Estimated by a model fitted to DFT

At the ML-estimated r²SCAN+rVV10 level, Mg (0001)/NiSi (111) (remark: this method has passed no lab check, and failed one on pairs that react) shows an interfacial cleavage energy of 2.29 J/m^2.
According to ML-estimated r²SCAN+rVV10, a film of CdP2 (110) on MgSiAs2 (100) has a work of separation (WoS) of 1.3 J/m^2.